These calculated values have been blurred a little, so none is exact.

For a C–F defect pair (C_O–F_O) in alpha-Al₂O₃ (R3̄c), approximate PBE0 gives the binding energy (positive if they attract) (C_O(+2) + F_O(+1) → C_O–F_O(+3)) as about -0.16 eV.
The approximate hybrid DFT (HSE06) result for the binding energy (positive if they attract) (Fermi level at the conduction band's bottom) of an Y–Y defect pair (Y_Al–Y_Al) in sapphire (Al₂O₃) is 0.40 eV.
Our approximate hybrid DFT (HSE06) estimate of the binding energy (positive if they attract) (Fermi level at the valence band's top) for a C–Ca defect pair (C_Ga–Ca_Ga) in wurtzite GaN is 1.4 eV.
For Te on Si's site next to interstitial O in diamond cubic Si (Fd-3m), the binding energy (positive if they attract) (Te_Si(0) + O_i(0) → Te_Si–O_i(0)) at the approximate hybrid DFT (HSE06) level of theory is about 0.0 eV.
We report the approximate PBE0 binding energy (positive if they attract) (Si_Ge(0) + H_i(+1) → Si_Ge–H_i(+1)) for a Si–H defect pair (Si_Ge–Hᵢ) in argutite (GeO₂) as about 0.28 eV.
The binding energy (positive if they attract) (N_C(+1) + N_i(+1) → N_C–N_i(+2)) that approximate hybrid DFT (HSE06) assigns to a N–N defect pair (N_C–Nᵢ) in 4H-SiC (remark: N_i can rearrange into a lower defect) is -0.5 eV.
Estimated binding energy (positive if they attract) (Fermi level at the valence band's top) for a Hf–Hf defect pair (Hf_Al–Hf_Al) in rhombohedral perovskite LaAlO₃ (approximate hybrid DFT (HSE06)): about -0.40 eV.
